Neural-network predictions for known or invented materials:

Compound & Space group & Case & Method & Formation energy of the unrelaxed defect [eV] \\
\hline
Ti$_{2}$PdC & R$\bar{3}$m & neutral V$_{Pd}$, under palladium-rich conditions & ML-r2SCAN & 1.99 \\
AuGaZrO4 & C2/m & neutral Zr vacancy, Zr-rich & ML-r2SCAN & 16.1 \\
MgPt$_{5}$P & P4/mmm & neutral V$_{P}$, under phosphorus-rich conditions & ML-r2SCAN & 3.91 \\
ZrSe3 & P21/m & neutral Zr vacancy, Zr-rich & ML-r²SCAN+rVV10 & 7.4 \\